Surrogate-model predictions

[surrogate r2SCAN+rVV10] Fd-3m LaMg2(100) on Fm-3m Rb2Te(110) (remark: this method failed a lab check: work of separation): work of separation = 0.54 J/m²
[surrogate r2SCAN+rVV10] InTe (111)/GdAlO3 (110) junction (remark: this method failed a lab check: work of separation): work of separation = 0.45 J/m²
[surrogate r2SCAN+rVV10] Nb5Se4 (100)/Mo3B2 (110) junction: work of separation = 1.8 J/m²
[surrogate r2SCAN+rVV10] IrO2 (110)/Sr (0001) junction: work of separation = 3.81 J/m²
[surrogate r2SCAN+rVV10] Pd (111) bonded to Y2Si2O7 (111) (thortveitite type) (remark: this method failed a lab check: a work of adhesion's change between two substrates): work of separation = 0.94 J/m²
[surrogate r2SCAN+rVV10] Nb3Sn (110)/Pt (110) junction: work of separation = 6.17 J/m²
[surrogate r2SCAN+rVV10] ZrMo2O8 (20-1)/ZrSe2 (0001) junction: work of separation = 0.21 J/m²
[surrogate r2SCAN+rVV10] I-42m Cu2CdSiTe4(001) on F-43m InP(100): work of separation = 1.34 J/m²
[surrogate r2SCAN+rVV10] V2AlC (0001)/SrSb2O6 (10-11) junction (remark: this method failed a lab check: work of separation): work of separation = 3.39 J/m²
[surrogate r2SCAN+rVV10] Co2MnGe (111)/PrNbO4 (22-1) junction (remark: this method failed a lab check: work of separation): work of separation = 1.9 J/m²
[surrogate r2SCAN+rVV10] Hf (10-11)/AgInSe2 (101) junction (remark: this method failed a lab check: work of separation): work of separation = 2.56 J/m²
[surrogate r2SCAN+rVV10] Pbca PdSe2(001) on Fm-3m CrN(100): work of separation = 0.97 J/m²
[surrogate r2SCAN+rVV10] SrSb2O6 (10-12)/TlCl (100) junction: work of separation = 0.45 J/m²
[surrogate r2SCAN+rVV10] Pd (111) bonded to NbC (001) (rock salt type) (remark: this method has passed no lab check, and failed one on pairs that react): work of separation = 3.18 J/m²
[surrogate r2SCAN+rVV10] BaMoO3 (100)/ScSe (100) junction: work of separation = 1.78 J/m²
[surrogate r2SCAN+rVV10] P4/mmm TiAlN2(001) [rock salt (100)] on I-42d ZnGeAs2(100) (remark: this method failed a lab check: work of separation): work of separation = 1.9 J/m²